| Crystal | Functional | Remark | n-type SBH [eV] |
|---|---|---|---|
| film of Ta2AlC (0001) [P63/mmc] on MgAl2C2 (10-11) [P-3m1] | ML-r2SCAN+rVV10 with HSE06 band edges | this method failed a lab check | 1.2 |
| P-3m1 SiTe2(10-10) on I41/a NbO2(101) | ML-r2SCAN+rVV10 with HSE06 band edges | this method failed a lab check | 0.4 |
| film of TiSi2 (010) [Cmcm] on Ca2Ge (011) [Pnma] | ML-r2SCAN+rVV10 with HSE06 band edges | this method failed a lab check | 0.5 |
| film of WSi2 (110) [I4/mmm] on ScF3 (110) [Pm-3m], lattice match 2 | ML-r2SCAN+rVV10 with HSE06 band edges | this method failed a lab check | 2.2 |
| film of Ti3B4 (001) [Immm] on CuNbO3 (110) [C2/m] | ML-r2SCAN+rVV10 with HSE06 band edges | this method failed a lab check | 0.4 |
| Pnma PtSi(100) on P4/mmm K2PtCl4(111) | ML-r2SCAN+rVV10 with HSE06 band edges | this method failed a lab check | 1.0 |
| film of C (0001) [P63/mmc] on KNdS2 (10-14) [R-3m] | ML-r2SCAN+rVV10 with HSE06 band edges | this method failed a lab check; 4f levels left out | 2.2 |
| film of Ti3Se4 (10-10) [P63/m] on Ca3VN3 (010) [Cmcm], lattice match 2 | ML-r2SCAN+rVV10 with HSE06 band edges | this method failed a lab check | 0.7 |
| film of Ir3Si (001) [I4/mcm] on TiNb3O6 (10-11) [R-3] | ML-r2SCAN+rVV10 with HSE06 band edges | this method failed a lab check | 0.6 |
| film of Rh (100) [Fm-3m] on Cu3TaS4 (100) [P-43m] | ML-r2SCAN+rVV10 with HSE06 band edges | this method failed a lab check | 1.3 |
| film of W (110) [Im-3m] on V2O5 (001) [P21/m] | ML-r2SCAN+rVV10 with HSE06 band edges | this method failed a lab check | 0.2 |
| film of TiN (100) [Fm-3m] on Ba2HfS4 (001) [I4/mmm], lattice match 2 | ML-r2SCAN+rVV10 with HSE06 band edges | this method failed a lab check | -0.5 |
| film of Nb3Al2C (110) [P4132] on Ba3MgNb2O9 (10-12) [P-3m1], lattice match 2 | ML-r2SCAN+rVV10 with HSE06 band edges | this method failed a lab check | 0.2 |
| P63/mmc Ti(10-11) on R3m CsGeI3(11-20), fit 2 | ML-r2SCAN+rVV10 with HSE06 band edges | this method failed a lab check | 0.8 |
| film of TaRu (110) [P4/mmm] on BaTiO3 (11-20) [R3m] | ML-r2SCAN+rVV10 with HSE06 band edges | this method failed a lab check | 0.2 |
| film of Fe (100) [Im-3m] on SnSe (010) [Cmcm] | ML-r2SCAN+rVV10 with HSE06 band edges | this method failed a lab check | 0.0 |
| film of TbAs (100) [Fm-3m] on RuSi (100) [P213] | ML-r2SCAN+rVV10 with HSE06 band edges | this method failed a lab check; 4f levels left out | 0.4 |
| film of Pd2Si (10-10) [P-62m] on PdSe2 (001) [Pbca] | ML-r2SCAN+rVV10 with HSE06 band edges | this method failed a lab check | 0.3 |
| film of YMg (111) [Pm-3m] on MgNb2O6 (100) [Pbcn] | ML-r2SCAN+rVV10 with HSE06 band edges | this method failed a lab check | 0.5 |
| film of NdGa2 (10-12) [P6/mmm] on ZrO2 (11-1) [P21/c] | ML-r2SCAN+rVV10 with HSE06 band edges | this method failed a lab check; 4f levels left out | 0.8 |
| film of Na (100) [Im-3m] on TbN (100) [Fm-3m] | ML-r2SCAN+rVV10 with HSE06 band edges | this method failed a lab check; 4f levels left out | -0.4 |
| film of Cu (111) [Fm-3m] on CrGeTe3 (0001) [R-3] | ML-r2SCAN+rVV10 with HSE06 band edges | this method failed a lab check | 0.2 |
| film of LuRh2 (100) [Fd-3m] on BaCO3 (001) [Pnma] | ML-r2SCAN+rVV10 with HSE06 band edges | this method failed a lab check | 1.5 |
| P6422 TaSi2(0001) on P63/mmc LiO(11-20) | ML-r2SCAN+rVV10 with HSE06 band edges | this method failed a lab check | 1.6 |
| C2/c Cu6Sn5(001) on Pnma Sr2Ge(001) | ML-r2SCAN+rVV10 with HSE06 band edges | this method failed a lab check | 0.5 |
| film of Pd (110) [Fm-3m] on MgTiO3 (0001) [R-3] | ML-r2SCAN+rVV10 with HSE06 band edges | this method failed a lab check | 1.9 |
| P-3m1 TiSe2(0001) on Pnma YAlO3(001) | ML-r2SCAN+rVV10 with HSE06 band edges | this method failed a lab check | 5.2 |
| P-421c Pd4Se(001) on F-43m GaN(110), fit 2 | ML-r2SCAN+rVV10 with HSE06 band edges | this method failed a lab check | 1.4 |
| Fm-3m Au(111) on P3121 AlPO4(0001) | ML-r2SCAN+rVV10 with HSE06 band edges | this method failed a lab check | 4.1 |
| film of Ir3Si (101) [I4/mcm] on Ca3WO6 (010) [P21/c] | ML-r2SCAN+rVV10 with HSE06 band edges | this method failed a lab check | 1.1 |
| Cmcm ZrSi2(021) on Fd-3m Ge(110) | ML-r2SCAN+rVV10 with HSE06 band edges | this method failed a lab check | 0.5 |
| film of CoSi2 (111) [Fm-3m] on BAs (111)A [F-43m], lattice match 2 | ML-r2SCAN+rVV10 with HSE06 band edges | this method failed a lab check | 1.2 |